KRuCl6 (R-3); ML-r2SCAN+rVV10; bulk modulus 17.8 GPa
PtGa2GeS4 (P1), sulfur diffusion via vacancies, ion charge: -2, path: the easiest; ML-r2SCAN+rVV10 on a learned potential's paths; E_m 1.56 eV
PbSr3Zr4O12 (Pm); ML-hybrid DFT (HSE06); high-frequency dielectric constant 4.35
melt-quenched amorphous (In2O3)0.55(SnO2)0.45; ML-DFT (r2SCAN) (remark: a learned potential made the glass); static relative permittivity 15.8